Calculated results with some random noise added

When Y substituting for Hf beside a S atom occupying an O site in monoclinic HfO2 is calculated with approximate HSE06 (remark: S_O–Y_Hf(+7) may not be converged; S_O(+8) may not be converged; a level of S_O–Y_Hf may be missing), the binding energy (positive if they attract) (S_O(+8) + Y_Hf(-1) → S_O–Y_Hf(+7)) is 2.07 eV.